Machine-learning estimates for real and hypothetical materials (not first-principles results).

Q: What does ML-r²SCAN give for orthorhombic MgIrCu [Imma]?
A: The largest local moment is 0.255 Bohr magnetons.

Task: estimate the ML-r²SCAN result for trigonal YTi7V21In4Ru14 [P-3m1].
Answer: largest local moment 0.89 Bohr magnetons

Task: estimate the ML-r²SCAN result for hexagonal RbEu2H2Se2 [P63/mmc].
Answer: largest local moment 6.6 Bohr magnetons

Task: estimate the ML-r2SCAN+U+rVV10 result for Zr3Mn2Ag2Sb9O24 [P21].
Answer: largest local moment 4.2 Bohr magnetons

Q: What does ML-r²SCAN give for cubic CoFeZn2 [Fm-3m]?
A: The largest local moment is 2.95 Bohr magnetons.

Q: What does ML-r²SCAN give for orthorhombic TiGeRuO6 [C2221]?
A: The largest local moment is 1.03 Bohr magnetons.

Q: What does ML-r²SCAN give for orthorhombic ZrCr2CoC4 [Immm]?
A: The largest local moment is 1.42 Bohr magnetons.

Task: estimate the ML-r2SCAN+rVV10 result for Fe10GeTcTe4S8 [P1].
Answer: largest local moment 3.16 Bohr magnetons